Formula  Space group  System  Theory  Remark  Result
CaZn₃S₄  I4̄2m  -  ML-HSE06  -  estimated least direct gap with spin-orbit coupling 3.37 eV
AcSAt  R3̄m  temp. 300 K  ML-r2SCAN+rVV10  -  isochoric heat capacity 1.04 MJ/(m³ K)
LaScO2(O2)  Cm  -  ML-r²SCAN  -  elastic constant (C11) 235 GPa
CaCoZn₂Ga  P4/mmm  -  ML-r²SCAN  -  interband ε2 (1 eV) 10.4
Ba₂RhPt₃Sn₄  P4̄m2  -  ML-r²SCAN  -  interband ε2 (0.75 eV) 45.3
Mo(111) [Im3̄m]/CuGaS₂(101) [I4̄2d] stack  -  -  ML-r2SCAN+rVV10 with HSE06 band edges  this method failed a lab check  hole barrier 1.11 eV
NaSe2TiF11  C2/m  -  ML-r2SCAN+U  -  mean sound speed 1.88 km/s
LaIr₂Si₂  P4/nmm  neutral vacant lanthanum site (VLa), lanthanum-rich environment  ML-r²SCAN  -  change of net moment 0.00 μB
Ta₄SnC₂P  P6̄m2  -  ML-r²SCAN  -  hydrostatic bulk modulus 213 GPa
Mg2CoO4  Imma  -  ML-r2SCAN+U  -  vibrational free energy (50 K) 80.3 meV/atom
Ag2ZnMn3O8  P4332  -  ML-HSE06+D3  -  largest atomic moment 2.67 μB
Be(0001)/MoSi₂(001)  -  -  ML-r2SCAN+rVV10  this method failed a lab check  contact angle 66 degrees
Ga₈Mg₂Al  Imm2  -  ML-r²SCAN  -  interband ε2 (0.75 eV) 123
Mn2Ni5  C2/m  -  ML-r²SCAN  -  states at Fermi level 0.74 per eV per atom
Sc2SbMo2AsO  Pbcm  -  ML-r²SCAN  -  interband ε2 (0.75 eV) 19.9
MgHgSn2P4  I-4  -  ML-r2SCAN+rVV10 and r2SCAN  -  largest shear d 3.9 pC/N
SrLaAgSi₃  Fmmm  -  ML-r²SCAN  -  lowest plasma frequency 2.14 eV
La₂Mg₃Al₄  Cmce  -  ML-r²SCAN  -  width of hyperbolic range 0.000 eV
BaAgGa₂Si  Imm2  -  ML-r²SCAN  -  cohesive energy 3.46 eV/atom
Mg4TeSe2S  Pmm2  at 300 K  ML-r2SCAN+rVV10  -  tunnelling percent of conductivity 1.1
Ba₂BiCuS₅  Cmc2₁  -  ML-r2SCAN+rVV10  -  resistivity times mean free path 52.3 ×10⁻¹⁶ Ω m²
Sr₆Ag₅Zn  Cmmm  -  ML-r²SCAN  -  lowest plasmon 8.4 eV
Sr₂Cr₃O₈  P1̄  temp. 300 K  ML-r2SCAN+U  -  median free path (heat carriers) 43 nm
La₂BaO₄  Cmce  -  ML-r²SCAN  -  hole polaron binding 289 meV